Surrogate-model predictions

When arsenic migration by the interstitial mechanism in ZrO2 in P42/nmc (tetragonal, charge +1) is calculated with estimated r2SCAN, the migration barrier is 1.37 eV.
We ran ML-HSE06 on the Be_Al-Mg_Al complex in sapphire (Al2O3) and found that its binding energy (positive if they attract) (Fermi level at the conduction band's bottom) is -0.45 eV.
When B occupying one Ga site directly beside one Ta atom in place of a host Ga atom in ZB GaAs is calculated with surrogate HSE06, the binding energy (positive if they attract) (Fermi level at the conduction band's bottom) is 0.09 eV.
We ran ML-estimated HSE06 on the V_S defect with the C_Zn substitutional defect as its nearest neighbour in zinc-blende ZnS in F-43m and found that its binding energy (positive if they attract) (C_Zn(-2) + v_S(0) → C_Zn–v_S(-2)) is 1.44 eV.
When the nearest-neighbour pair of a single As atom replacing Ga and Si occupying one N site in hexagonal GaN is calculated with surrogate HSE06 (remark: shallow levels aren't counted), the energy of the +2/+1 transition above the valence band top is 0.38 eV.
We ran ML-predicted HSE06 on the interstitial B atom carrying total charge +1 in HfO2 (polar orthorhombic) and found that its migration barrier is 1.25 eV.
When Se_Ge–V_Ge pair, q = +1 in germanium is calculated with surrogate HSE06, the diffusion barrier is 1.54 eV.
We ran surrogate DFT (r2SCAN) on migration of the vanadium interstitial in hexagonal lanthanum oxide (1+ charge state) and found that its migration barrier is 1.42 eV.